1. cubic Y$_3$Cu$_3$Sb$_4$ (space group I$\bar{4}$3d): ML-r²SCAN ΔE to next CB 0.01 eV